Surrogate-model predictions

According to ML-predicted r2SCAN+rVV10, P6_222 NbSi2(0001) on top of P-6m2 WC(10-10) has a work of separation of 4.02 J/m².
At the ML-predicted r2SCAN+rVV10 level, Pca2_1 ZrO2(100) on top of I4/mmm Ba2HfS4(001) shows a work of separation of 0.99 J/m².